# ML estimates for materials that may not exist

With ML-r2SCAN, we obtain for MnCo$_{2}$Al$_{4}$ in R$\bar{3}$m a logarithmic volume derivative of the magnetic moment of 0.96.
With ML-r2SCAN, we obtain for In4GaFe7Ir20 in C2/m a logarithmic volume derivative of the magnetic moment of 0.73.
Calculations on CaScCrO4 in I4mm with ML-r²SCAN+U yield a logarithmic volume derivative of the magnetic moment of 0.21.
Calculations on NiPt2F11 in I4/mcm with ML-r2SCAN yield a logarithmic volume derivative of the magnetic moment of 0.11.
Calculations on LaIn$_{7}$Fe$_{4}$Co in Pnnn with ML-r2SCAN yield a logarithmic volume derivative of the magnetic moment of 0.76.
Calculations on Ti3CoGe in P213 with ML-r2SCAN yield a logarithmic volume derivative of the magnetic moment of 5.11.
Calculations on Ti$_{3}$Pt$_{2}$CuGa$_{2}$Al in Amm2 with ML-r2SCAN yield a logarithmic volume derivative of the magnetic moment of 1.48.
With ML-r2SCAN, we obtain for Fe$_{5}$Mn$_{4}$Cr in P4/mmm a logarithmic volume derivative of the magnetic moment of 0.92.
With ML-r2SCAN, we obtain for BaNiS2 in P4/nmm a logarithmic volume derivative of the magnetic moment of 0.37.
Calculations on HfFeC2 in Cc with ML-r2SCAN yield a logarithmic volume derivative of the magnetic moment of 3.41.
With ML-r²SCAN+rVV10, we obtain for As12H16F6N2O4V2 in P-1 a logarithmic volume derivative of the magnetic moment of 0.06.
Calculations on ScCrMn in I2$_{1}$2$_{1}$2$_{1}$ with ML-r2SCAN yield a logarithmic volume derivative of the magnetic moment of 0.95.
Calculations on Mn2VCoP2 in I41md with ML-r2SCAN yield a logarithmic volume derivative of the magnetic moment of 2.68.
With ML-r2SCAN, we obtain for NbMnSi$_{4}$ in F$\bar{4}$3m a logarithmic volume derivative of the magnetic moment of 4.23.
Calculations on Sc$_{2}$InGa$_{4}$Fe$_{4}$GeIr$_{4}$ in P1 with ML-r2SCAN yield a logarithmic volume derivative of the magnetic moment of 0.76.
Calculations on CeCuAl in Pnma with ML-r2SCAN yield a logarithmic volume derivative of the magnetic moment of 1.14.
With ML-r²SCAN+U, we obtain for BaNi$_{2}$(AsO$_{4}$)$_{2}$ in R$\bar{3}$ a logarithmic volume derivative of the magnetic moment of -0.03.
Calculations on SrMn$_{2}$GaGe in I4mm with ML-r2SCAN yield a logarithmic volume derivative of the magnetic moment of 0.45.
With ML-r2SCAN, we obtain for Sc$_{3}$Mn$_{2}$RuGe$_{3}$ in Amm2 a logarithmic volume derivative of the magnetic moment of 0.72.
With ML-r²SCAN+U, we obtain for BaSr$_{2}$Mo$_{3}$O$_{9}$ in I$\bar{4}$m2 a logarithmic volume derivative of the magnetic moment of 0.69.
Calculations on La3MnP5 in I4/mcm with ML-r2SCAN yield a logarithmic volume derivative of the magnetic moment of 0.82.
Calculations on V$_{3}$Ti$_{3}$Sm$_{2}$O$_{16}$ in P1 with ML-r²SCAN+U (remark: 4f moments left out) yield a logarithmic volume derivative of the magnetic moment of 0.27.
Calculations on MnZn$_{2}$In$_{4}$SiF$_{12}$ in Pm with ML-r²SCAN+U yield a logarithmic volume derivative of the magnetic moment of -0.01.
With ML-r2SCAN, we obtain for Cu2In in Fd-3m a logarithmic volume derivative of the magnetic moment of 0.99.
With ML-r²SCAN+U, we obtain for BiMn(BO$_{3}$)$_{2}$ in P$\bar{1}$ a logarithmic volume derivative of the magnetic moment of 0.22.
Calculations on NiV$_{3}$(PO$_{4}$)$_{4}$ in Pm with ML-r²SCAN+U yield a logarithmic volume derivative of the magnetic moment of 0.10.
With ML-r²SCAN+rVV10, we obtain for CrSiOSe in Imm2 a logarithmic volume derivative of the magnetic moment of 0.27.
With ML-r2SCAN, we obtain for Sc$_{3}$Zn$_{3}$Os in P$\bar{6}$2m a logarithmic volume derivative of the magnetic moment of 2.11.
With ML-r2SCAN, we obtain for CaMo$_{2}$Si in R3m a logarithmic volume derivative of the magnetic moment of 1.50.
With ML-r2SCAN, we obtain for Hf$_{2}$CoAs$_{2}$ in P6$_{3}$/mmc a logarithmic volume derivative of the magnetic moment of 2.61.
Calculations on NiPd$_{2}$Zn$_{3}$ in P4/mmm with ML-r2SCAN yield a logarithmic volume derivative of the magnetic moment of 3.79.
With ML-r²SCAN+U, we obtain for Sr5MnS6 in C2/m a logarithmic volume derivative of the magnetic moment of 0.03.